Task: estimate the ML-r2SCAN+rVV10 result for YbH10C10BrO4 in #15 (remark: without LO-TO splitting).
Answer: top zone-centre optical mode 3533 cm^-1

Q: What does ML-r2SCAN give for C11H13NO3 in #4 (remark: without LO-TO splitting)?
A: The top zone-centre optical mode is 3210 cm^-1.

Q: What does ML-r2SCAN give for Pu2O2(SO4) in #116 (remark: without LO-TO splitting)?
A: The top zone-centre optical mode is 1007 cm^-1.

Q: What does ML-r2SCAN+U+rVV10 give for In2CrF5 in P-1 (remark: without LO-TO splitting)?
A: The top zone-centre optical mode is 547 cm^-1.